Approximate values from a learned model for real and hypothetical materials (not calculations):

| compound | method | remark | electron barrier from the first layer into the second [eV] |
|---|---|---|---|
| β-Al0.75In0.5Ga0.75O3/β-Ga2O3 interface on β-AlGaO3(001) | an ML model of a dielectric-dependent hybrid + spin-orbit coupling | this method failed a lab check | 0.05 |
| BiLuO3/K0.5Ag0.5NbO3 interface on SrTiO3(001) | an ML model of a dielectric-dependent hybrid + spin-orbit coupling | this method failed a lab check | -1.69 |
| Ba0.5Ca0.5ZrO3/La0.5Bi0.5In0.5Y0.5O3 interface on SrHf0.75Ti0.25O3(001) | an ML model of a dielectric-dependent hybrid + spin-orbit coupling | this method failed a lab check | -0.14 |
| Y0.5Bi0.5InO3/LaAl0.75Y0.25O3 interface on SrZrO3(001) | an ML model of a dielectric-dependent hybrid + spin-orbit coupling | this method failed a lab check | 1.29 |